Estimates for ideal, clean interfaces

P6$_4$22 TaSi$_2$(0001)/Fd$\bar{3}$m MgCu$_2$(111) junction by surrogate r2SCAN+rVV10 => ideal work of separation 4.22 J/m2
P6$_3$/mmc YSF(10$\bar{1}$0)/Fm$\bar{3}$m Na$_2$O(110) junction by surrogate r2SCAN+rVV10 => ideal work of separation 0.79 J/m2
R$\bar{3}$m SrSn$_2$As$_2$(0001)/Fd$\bar{3}$m Bi$_2$Ir$_2$O$_7$(111) junction by surrogate r2SCAN+rVV10 => ideal work of separation 1.02 J/m2
P6$_3$/mmc La(0001)/P2$_1$/c SrNb$_2$O$_6$(101) junction by surrogate r2SCAN+rVV10 (remark: this method failed a lab check: work of separation) => ideal work of separation 1.75 J/m2
Im-3m Li(100) on P-6m2 WC(10-10) by surrogate r2SCAN+rVV10 => ideal work of separation 2.76 J/m2
Fm-3m Mg2Si(110) on P21/c LaTaO4(001) by surrogate r2SCAN+rVV10 => ideal work of separation 0.98 J/m2
I4/mmm NbGa$_3$(101)/Fm$\bar{3}$m PtSn$_2$(111) junction by surrogate r2SCAN+rVV10 => ideal work of separation 1.89 J/m2
Im$\bar{3}$m Mo(110)/I4$_1$md TaAs(001) junction by surrogate r2SCAN+rVV10 => ideal work of separation 5.05 J/m2
Fd$\bar{3}$m C(110)/P6$_3$/mmc MoTe$_2$(0001) junction by surrogate r2SCAN+rVV10 => ideal work of separation 0.44 J/m2
P$\bar{3}$m1 MgI$_2$(01$\bar{1}$1)/P4/nmm AgLaOS(102) junction by surrogate r2SCAN+rVV10 => ideal work of separation 0.69 J/m2
R-3c RhF3(01-12) on P63/mmc LiO(0001) by surrogate r2SCAN+rVV10 => ideal work of separation 1.27 J/m2
Ni(001) in contact with Ti-terminated 211 MAX-type Ti$_2$AlC(0001) by surrogate r2SCAN+rVV10 (remark: this method has passed no lab check, and failed one on pairs that react) => ideal work of separation 5.3 J/m2
Fd-3m ZrW2(110) on Ia-3 Gd2O3(110) by surrogate r2SCAN+rVV10 (remark: this method failed a lab check: work of separation) => ideal work of separation 2.81 J/m2
I4/mmm ZrH2(101) on Fm-3m MgO(100) by surrogate r2SCAN+rVV10 (remark: this method failed a lab check: work of separation) => ideal work of separation 0.98 J/m2
rhombohedral LiCoO2 (0001)/NaCl-type NaI (100) by surrogate r2SCAN+rVV10 => ideal work of separation 0.35 J/m2
Fd-3m PrMg2(111) on Fm-3m Co(100) by surrogate r2SCAN+rVV10 => ideal work of separation 3.2 J/m2
Fm$\bar{3}$m Pt(100)/C2/m MgV$_2$O$_6$(001) junction by surrogate r2SCAN+rVV10 (remark: this method failed a lab check: work of separation) => ideal work of separation 1.07 J/m2
P6$_3$/mmc Nb$_2$AlC(0001)/P6$_3$/mmc Ti$_2$AlC(0001) junction by surrogate r2SCAN+rVV10 => ideal work of separation 5.32 J/m2
Pm$\bar{3}$m PdCu$_3$(100)/Pnma GeS(100) junction by surrogate r2SCAN+rVV10 (remark: this method failed a lab check: work of separation) => ideal work of separation 1.46 J/m2
I4$_1$/amd WB(001)/Fm$\bar{3}$m ScSe(100) junction by surrogate r2SCAN+rVV10 => ideal work of separation 2.13 J/m2
Pm$\bar{3}$m LaMg(110)/R$\bar{3}$m KErS$_2$(0001) junction by surrogate r2SCAN+rVV10 (remark: this method failed a lab check: work of separation) => ideal work of separation 0.19 J/m2
Fm-3m Cu(100) on Pmc21 AlInN2(100) [wurtzite (11-20)] by surrogate r2SCAN+rVV10 (remark: this method failed a lab check: work of separation) => ideal work of separation 2.03 J/m2
Pm$\bar{3}$m LaZn(100)/F$\bar{4}$3m BN(100) junction by surrogate r2SCAN+rVV10 (remark: this method failed a lab check: work of separation) => ideal work of separation 3.77 J/m2
Fm$\bar{3}$m LiH(100)/R3m MoS$_2$(0001) junction by surrogate r2SCAN+rVV10 => ideal work of separation 0.39 J/m2
P6$_3$/m Nb$_3$Te$_4$(10$\bar{1}$0)/F$\bar{4}$3m BN(100) junction by surrogate r2SCAN+rVV10 (remark: this method failed a lab check: work of separation) => ideal work of separation 1.71 J/m2
Fm$\bar{3}$m LaMg$_3$(100)/I4$_1$md NbAs(001) junction by surrogate r2SCAN+rVV10 => ideal work of separation 3.09 J/m2
P$\bar{3}$m1 Ho$_2$O$_2$Se(0001)/Cmcm BaPdS$_2$(010) junction by surrogate r2SCAN+rVV10 => ideal work of separation 0.48 J/m2
P6$_3$/mmc Ti(10$\bar{1}$1)/R$\bar{3}$ MgTiO$_3$(01$\bar{1}$2) junction by surrogate r2SCAN+rVV10 (remark: this method failed a lab check: work of separation) => ideal work of separation 2.59 J/m2
Pm$\bar{3}$m YPt$_3$(100)/F$\bar{4}$3m CuI(110) junction by surrogate r2SCAN+rVV10 (remark: this method failed a lab check: work of separation) => ideal work of separation 1.54 J/m2
Pm$\bar{3}$m NbIr$_3$(100)/Pm$\bar{3}$m TlBr(100) junction by surrogate r2SCAN+rVV10 (remark: this method failed a lab check: work of separation) => ideal work of separation 1.03 J/m2
Pt(001) on Ta-ended Ta2N(10−11) (ε-Fe2N structure) by surrogate r2SCAN+rVV10 (remark: this method has passed no lab check, and failed one on pairs that react) => ideal work of separation 6.14 J/m2
I4$_1$md NbP(103)/Pm$\bar{3}$m TmIn$_3$(100) junction by surrogate r2SCAN+rVV10 => ideal work of separation 2.15 J/m2